Machine-learning estimates for possibly hypothetical materials (not calculations)

When Pd$_6$Ti$_2$B (Fm$\bar{3}$m) is calculated with ML-r2SCAN, the incompressibility is 187 GPa. We ran ML-r²SCAN+rVV10 with HSE06 band edges on the NiFe$_2$O$_4$(100) [spinel (110)]/RbHoS$_2$(11$\bar{2}$0) heterointerface, lattice match 2 (remark: 4f levels left out) and found that its valence band discontinuity ΔE$_v$ (positive if higher in the film) is -0.4 eV. We ran ML-r²SCAN with HSE06 band edges on interstitial Zr in Ca4ZrN4 (P21/c) (in the growth that favours it most) (remark: further charges may be stable) and found that its formation energy with the Fermi level at midgap is 1.9 eV. We ran ML-r2SCAN on Sr3Pt8Ge (R3m) and found that its G is 50 GPa.